Surrogate-model predictions

- baddeleyite-type HfO2, aluminum–beryllium defect pair (Al_{Hf}–Be_{i}): ML-DFT-HSE06 pairing energy for Al_{Hf} (q = 0) + Be_{i} (q = +2) → (Al_{Hf}–Be_{i}) (q = +2) (energy released on pairing) 0.79 eV